Formula & Symmetry & System & Functional & Remark & Result \\
\hline
Hf3ZrO8 & P1 & Nb on Zr's site & ML-r2SCAN with HSE06 band edges & further charges may be stable & (0/-) defect level above the top of the valence band 4.24 eV \\
4H-SiC covered by amorphous Sr2Nb2O7 & - & - & ML-r2SCAN with hybrid band edges & a learned potential made the glass; this method failed a lab check & CBO (Sr2Nb2O7 relative to 4H-SiC) -0.20 eV \\
AlxGa1−xAs (x = 0.3125)/In0.25Al0.75As0.5625P0.4375 heterojunction (substrate: GaAs(001)) & - & - & ML-HSE06+SOC & this method failed a lab check & Ec(In0.25Al0.75As0.5625P0.4375) - Ec(Al0.3125Ga0.6875As) -0.13 eV \\
triclinic cupric metaphosphate (CuP2O6) & P-1 & - & ML-HSE06, on the structure from r2SCAN & - & optical permittivity ε_opt 2.65 \\